{"compound": "ZnBe2Rh2", "space_group": "No. 72", "method": "ML-r2SCAN meta-GGA", "elastic constant (C44) [GPa]": 99}
{"compound": "PtMoCu6", "space_group": "No. 139", "method": "ML-r2SCAN meta-GGA", "elastic constant (C44) [GPa]": 98}
{"compound": "Ta2CrOS5", "space_group": "No. 8", "method": "ML-r2SCAN+rVV10", "elastic constant (C44) [GPa]": 14}
{"compound": "RuPoSe", "space_group": "No. 162", "method": "ML-r2SCAN+rVV10", "elastic constant (C44) [GPa]": 47}
{"compound": "Pd3Cs3Cl8", "space_group": "No. 15", "method": "ML-r2SCAN+rVV10", "elastic constant (C44) [GPa]": 8}
{"compound": "SnMgSc", "space_group": "No. 194", "method": "ML-r2SCAN meta-GGA", "elastic constant (C44) [GPa]": 41}
{"compound": "Sc4Zr5Pr6Se15S10", "space_group": "No. 2", "method": "ML-r2SCAN meta-GGA", "elastic constant (C44) [GPa]": 33}
{"compound": "Ca2Pt2In3Li", "space_group": "Cm", "method": "ML-r2SCAN meta-GGA", "elastic constant (C44) [GPa]": 46}